Learned estimates of DFT results (not simulated directly)

- ZrNi2Si2/ZnO(0001): ML-r²SCAN with HSE06 band edges (remark: this method failed a lab check) hole Schottky barrier 3.37 eV
- NiBi2 on CdSe(000-1): ML-r²SCAN with HSE06 band edges (remark: this method failed a lab check) hole Schottky barrier 1.23 eV
- YCu2/InGaP2(001): ML-r²SCAN with HSE06 band edges (remark: this method failed a lab check) hole Schottky barrier 1.23 eV
- Gd3Si5/Ge(110): ML-r²SCAN with HSE06 band edges (remark: this method failed a lab check; 4f levels left out) hole Schottky barrier 0.14 eV
- CaMg2/AlGaN2(0001): ML-r²SCAN with HSE06 band edges (remark: this method failed a lab check) hole Schottky barrier 3.00 eV
- TiAl3/ZnTe(001): ML-r²SCAN with HSE06 band edges (remark: this method failed a lab check) hole Schottky barrier 0.84 eV
- W5Si3/Si(100), with segregated C: ML-r²SCAN with HSE06 band edges (remark: this method failed a lab check) hole Schottky barrier 0.51 eV
- FeGe on GaN(0001): ML-r²SCAN with HSE06 band edges (remark: this method failed a lab check) hole Schottky barrier 2.25 eV
- VPt3/AlN(000-1): ML-r²SCAN with HSE06 band edges (remark: this method failed a lab check) hole Schottky barrier 2.81 eV
- CaGe/ZnO(0001): ML-r²SCAN with HSE06 band edges (remark: this method failed a lab check) hole Schottky barrier 3.19 eV
- Ti2AlN on Cd2SeTe(110): ML-r²SCAN with HSE06 band edges (remark: this method failed a lab check) hole Schottky barrier 1.40 eV
- ScCo on Si(001): ML-r²SCAN with HSE06 band edges (remark: this method failed a lab check) hole Schottky barrier 0.92 eV
- VAu2/4H-SiC(0001): ML-r²SCAN with HSE06 band edges (remark: this method failed a lab check) hole Schottky barrier 1.62 eV
- AgZn/Si(100), with segregated Ti: ML-r²SCAN with HSE06 band edges (remark: this method failed a lab check) hole Schottky barrier 0.70 eV
- HfZn2/α-Ga2O3(0001): ML-r²SCAN with HSE06 band edges (remark: this method failed a lab check) hole Schottky barrier 4.59 eV
- PtGe/ZnO(000-1): ML-r²SCAN with HSE06 band edges (remark: this method failed a lab check) hole Schottky barrier 2.24 eV